Predictions of a model fitted to DFT (not simulated directly):

We ran ML-r2SCAN+rVV10 on tetragonal Zr$_{2}$SbSe (space group P4mm) and found that its second-order elastic constant C$_{33}$ is 143 GPa.
When tetragonal Sr$_{2}$O$_{3}$Zn$_{4}$Ga (space group I4/mmm) is calculated with ML-r2SCAN, the second-order elastic constant C$_{33}$ is 133 GPa.
We ran ML-r2SCAN+rVV10 and r2SCAN on tetragonal ordered Hg$_{0.5}$Cd$_{0.5}$S (space group P$\bar{4}$m2) and found that its second-order elastic constant C$_{33}$ is 74 GPa.
When Ca3Sn3BiP2 (space group Immm) is calculated with ML-r2SCAN, the second-order elastic constant C$_{33}$ is 85 GPa.
When Fe3RhSe8 (space group P2/m) is calculated with ML-r2SCAN, the second-order elastic constant C$_{33}$ is 146 GPa.
When monoclinic Ga$_{2}$RuTi$_{2}$ (space group P2/m) is calculated with ML-r2SCAN, the second-order elastic constant C$_{33}$ is 245 GPa.
When rhombohedral SnMnF$_{6}$ (space group R$\bar{3}$) is calculated with ML-r2SCAN+U, the second-order elastic constant C$_{33}$ is 66 GPa.
We ran ML-r2SCAN on triclinic SnMnCu$_{2}$Se$_{3}$S (space group P1) and found that its second-order elastic constant C$_{33}$ is 90 GPa.
We ran ML-r2SCAN on Y3CoZn2 (space group Pnma) and found that its second-order elastic constant C$_{33}$ is 91 GPa.
We ran ML-r2SCAN on monoclinic AlPt$_{3}$Mn (space group C2/c) and found that its second-order elastic constant C$_{33}$ is 303 GPa.
When hexagonal PbAuLa (space group P$\bar{6}$2m) is calculated with ML-r2SCAN, the second-order elastic constant C$_{33}$ is 102 GPa.
We ran ML-r2SCAN+rVV10 on monoclinic Mg$_{3}$Te$_{2}$S (space group Cc) and found that its second-order elastic constant C$_{33}$ is 67 GPa.
We ran ML-r2SCAN on Cu2MgO4 (space group I41/a) and found that its second-order elastic constant C$_{33}$ is 301 GPa.
When triclinic SnCu$_{2}$BeCe$_{2}$Se$_{3}$S$_{4}$ (space group P1) is calculated with ML-r2SCAN, the second-order elastic constant C$_{33}$ is 81 GPa.
When SrMg5In7 (space group Imm2) is calculated with ML-r2SCAN, the second-order elastic constant C$_{33}$ is 68 GPa.
We ran ML-r2SCAN on Rb3Pd2O4 (space group Cmcm) and found that its second-order elastic constant C$_{33}$ is 91 GPa.
We ran ML-r2SCAN+U on LiNi2P3O10 (space group P21/m) and found that its second-order elastic constant C$_{33}$ is 189 GPa.
When monoclinic Y$_{2}$CeLi$_{3}$S$_{6}$ (space group C2/m) is calculated with ML-r2SCAN, the second-order elastic constant C$_{33}$ is 88 GPa.
We ran ML-r2SCAN+rVV10 on C10H14I2O2S (space group P-1) and found that its second-order elastic constant C$_{33}$ is 19 GPa.
When tetragonal Rh$_{4}$Y$_{3}$Sn (space group P4/mmm) is calculated with ML-r2SCAN, the second-order elastic constant C$_{33}$ is 173 GPa.
When tetragonal Zn$_{2}$TiSc$_{3}$ (space group P4/mmm) is calculated with ML-r2SCAN, the second-order elastic constant C$_{33}$ is 102 GPa.
We ran ML-r2SCAN on tetragonal Bi$_{2}$GdO$_{4}$Br (space group P4/mmm) and found that its second-order elastic constant C$_{33}$ is 78 GPa.
When orthorhombic GaNi$_{6}$Pd (space group Amm2) is calculated with ML-r2SCAN, the second-order elastic constant C$_{33}$ is 307 GPa.
We ran ML-r2SCAN on monoclinic ordered BaSbAs$_{1.2}$P$_{0.8}$Pd$_{4}$ (space group P2$_{1}$) and found that its second-order elastic constant C$_{33}$ is 132 GPa.